Machine-learning estimates, not calculations

P-6m2 LiPd(0001) on Cmc21 Si2N2O(100) by ML-r2SCAN+rVV10 (remark: this method failed a lab check: work of separation) => work of separation 3.65 J/m²
fcc Pd(100) on top of orthorhombic ScAlN₂(100) [wurtzite (11-20)] by ML-r2SCAN+rVV10 (remark: this method failed a lab check: work of separation) => work of separation 2.4 J/m²
hexagonal Hf₅Si₃(0001) on top of trigonal La₂O₂S(0001) by ML-r2SCAN+rVV10 (remark: this method failed a lab check: work of separation) => work of separation 1.81 J/m²
tetragonal InBi(001) on top of monoclinic Pt₃Si(111̄) by ML-r2SCAN+rVV10 => work of separation 1.37 J/m²
cubic Ir(111) on top of orthorhombic CuSbS₂(001) by ML-r2SCAN+rVV10 (remark: this method failed a lab check: work of separation) => work of separation 1.94 J/m²
P4/mmm NbIr(100) on F-43m CdS(110) by ML-r2SCAN+rVV10 (remark: this method failed a lab check: work of separation) => work of separation 2.12 J/m²
MAX-phase V₂GaC(0001) on top of rhombohedral RbErS₂(0001) by ML-r2SCAN+rVV10 (remark: this method failed a lab check: work of separation) => work of separation 0.39 J/m²
P4/mmm CoPt(100) on P63/mmc GaSe(0001) by ML-r2SCAN+rVV10 (remark: this method failed a lab check: work of separation) => work of separation 0.93 J/m²
rhombohedral InSe(0001) on top of orthorhombic AgCuS(100) by ML-r2SCAN+rVV10 => work of separation 0.25 J/m²
I4/mmm VNi3(112) on Pbcn FeAl3Si2(110) by ML-r2SCAN+rVV10 => work of separation 4.06 J/m²
Ta(110) on CeO2(110) (fluorite structure) by ML-r2SCAN+rVV10 (remark: this method failed a lab check: a work of adhesion's change between two substrates) => work of separation 3.02 J/m²
cubic DyH₂(111) on top of cubic SrHg(111) by ML-r2SCAN+rVV10 => work of separation 1.15 J/m²
L12 NbRh₃(110) on top of cubic CoAl₂O₄(110) by ML-r2SCAN+rVV10 (remark: this method failed a lab check: work of separation) => work of separation 2.42 J/m²
cubic LaRu₂(100) on top of monoclinic ZrTe₃(001) by ML-r2SCAN+rVV10 => work of separation 1.78 J/m²
orthorhombic CaZrO₃(001) on top of orthorhombic CsPbBr₃(010) by ML-r2SCAN+rVV10 => work of separation 0.71 J/m²
Cu₃Au(111)/KTaO₃(110) interface by ML-r2SCAN+rVV10 (remark: this method failed a lab check: a work of adhesion's change between two substrates) => work of separation 0.87 J/m²
hexagonal ScB₂(112̄0) on top of hexagonal MgB₂(101̄0) by ML-r2SCAN+rVV10 => work of separation 4.43 J/m²
orthorhombic Pt₃Ge₂(101) on top of hexagonal MgTe(101̄0) by ML-r2SCAN+rVV10 (remark: this method failed a lab check: work of separation) => work of separation 0.95 J/m²
cubic Li₂Se(110) on top of half-Heusler VFeSb(110) by ML-r2SCAN+rVV10 => work of separation 1.48 J/m²
P-31m Ta2N(10-10) on P63/mmc Os(10-10) by ML-r2SCAN+rVV10 => work of separation 4.98 J/m²
B20 PdGa(100) on top of orthorhombic antiperovskite Sr₃SiO(010) by ML-r2SCAN+rVV10 (remark: this method failed a lab check: work of separation) => work of separation 1.58 J/m²
cubic ZrRh₃(111) on top of 4H-CdBr₂(0001) [4H polytype] by ML-r2SCAN+rVV10 (remark: this method failed a lab check: work of separation) => work of separation 0.59 J/m²
hexagonal La(0001) on top of rhombohedral CrBr₃(0001) by ML-r2SCAN+rVV10 (remark: this method failed a lab check: work of separation) => work of separation 0.78 J/m²
L12 ScRh₃(111) on top of cubic SrMnO₃(111) by ML-r2SCAN+rVV10 (remark: this method failed a lab check: work of separation) => work of separation 2.8 J/m²
P42/mnm MgH2(100) on F-43m CuCl(110) by ML-r2SCAN+rVV10 => work of separation 0.85 J/m²
layered antiperovskite Na₄OI₂(001) on top of zircon-type HfSiO₄(110) by ML-r2SCAN+rVV10 => work of separation 0.35 J/m²
bcc Nb(110) on top of α-MoGe₂(100) by ML-r2SCAN+rVV10 => work of separation 3.91 J/m²
Pm-3m Sc3InN(111) on P63/mmc PtSb(10-10) by ML-r2SCAN+rVV10 => work of separation 2.43 J/m²
orthorhombic Sb₂Se₃(101) on top of cubic Mg₃NF₃(100) by ML-r2SCAN+rVV10 => work of separation 0.37 J/m²
hexagonal Hf₅Si₃(101̄0) on top of cubic TiIr₃(100) by ML-r2SCAN+rVV10 => work of separation 6.15 J/m²
Pm-3m SrTl(110) on Pmn21 TaIrTe4(001) by ML-r2SCAN+rVV10 => work of separation 0.86 J/m²
Ibam Ti6Ge5(110) on Im-3m V(100) by ML-r2SCAN+rVV10 => work of separation 4.33 J/m²